compound	symmetry	system	method	remark	result
SrCaBe2O4	Cmcm	-	ML-r2SCAN+U	-	formation energy -3.05 eV/atom
Li2Ba2Ca2Sn2Te4Se3	R-3m	-	ML-r2SCAN+rVV10	-	formation energy -1.51 eV/atom
trigonal BaMg2P2(10-11) on top of rhombohedral YOF(0001), fit 2	-	-	ML-r2SCAN+rVV10 with HSE06 band edges	-	valence offset (film less substrate) 4.09 eV
paraelectric BaAl2O4(0001) with a rhombohedral Sb(0001) overlayer	-	-	ML-r2SCAN+rVV10 with HSE06 band edges	this method failed a lab check	electron barrier 2.90 eV
two-layer Cu3Se2S6Br2	-	-	ML-r2SCAN+rVV10	this method failed a lab check	work of separation 0.286 J/m²
KRbGeBr4	I4mm	-	ML-HSE06	-	estimated band gap 1.53 eV
palladium	-	dilute S impurity	ML-r²SCAN	-	heat of solution from its element 0.29 eV
laurionite-type lead hydroxyiodide	-	-	ML-r²SCAN	without LO-TO splitting	highest zone-center phonon 3571 cm-1